Surrogate-model predictions for materials that may not exist:

Calculations on paired V-on-Te and Te-on-V antisites in rhombohedral Tb₂Hf₁₂AlV₂Te₄ in R3m (charge: 0) with ML-r2SCAN yield an E_f (close antisite pair) of 1.31 eV.

Calculations on paired La-on-Hf and Hf-on-La antisites in monoclinic LaHfZrN₃ in P2₁/m (charge: 0) with ML-r2SCAN yield an E_f (close antisite pair) of 2.70 eV.